compound, space group, case, method, remark, transition level above valence band (+1/0) [eV]
Ca3In6W3O17, Cccm, F on O's site, ML-HSE06, further charges may be stable, 1.32
chromium monoxide, "P4₂/mmc, #131", C_O center, ML-r²SCAN with HSE06 band edges, further charges may be stable, 0.63
AlCrAg₂O₄, "P-3m1, #164", F_O center, ML-HSE06, further charges may be stable, 2.43
Si3P4, P-43m, S on P's site, ML-HSE06, further charges may be stable, 0.93
Ba₂Ge, "Pnma, #62", Sc_Ba center, ML-HSE06, further charges may be stable, 0.31
HfMo2O8, P-31c, Cl on O's site, ML-HSE06, further charges may be stable, 3.61
YGaN₂, "Pmc2₁, #26", Nᵢ center, ML-HSE06, further charges may be stable, 0.95
C₄H₃BrN₂, "P2₁/c, #14", V_N center, ML-r²SCAN with HSE06 band edges, further charges may be stable, 0.73
IrPS, "P2₁3, #198", F_S center, ML-r²SCAN with HSE06 band edges, further charges may be stable, 1.99
GaPt₂Nb₂Sb, "I-42d, #122", V_Pt center, ML-r²SCAN with HSE06 band edges, further charges may be stable, 0.63
SnIn₂Te, "I-42d, #122", Te_In center, ML-HSE06, further charges may be stable, 0.16
calcium zirconium oxide, "Pnma, #62", N_O center, ML-r²SCAN with HSE06 band edges, further charges may be stable, 2.00